# Machine-learning estimates for materials that may not exist (not first-principles results)

formula  theory  surface energy [J/m2]
cubic double perovskite strontium magnesium molybdate(110) surface  ML-r²SCAN  1.19